At the ML-DFT-r2SCAN level, TiGa3SnPt5W6 (P-3m1) shows a ΔE_f of -0.29 eV atom⁻¹.